Learned estimates of DFT results for real and hypothetical materials:

A H interstitial defect in ordered Sn0.75Ge0.25O2 (Immm) (in the growth limit that most favours this defect) was studied in ML-r2SCAN with HSE06 band edges (remark: further charges may be stable), where its ΔHf (EF = E_VBM + Eg/2) equals -0.5 eV.

β-Al0.25Ga1.75O3/β-In0.5Ga1.5O3 on β-Ga2O3(010) was studied in an ML model of a dielectric-dependent hybrid with spin–orbit coupling (remark: this method failed a lab check), where its electron barrier from β-Al0.25Ga1.75O3 into β-In0.5Ga1.5O3 equals -0.7 eV.